formula  symmetry  theory  result
PdFeOTe(102)  #129  ML-r²SCAN  E_surf 0.39 J/m²
CdAu5Si  #63  ML-r²SCAN  plasma frequency 5.47 eV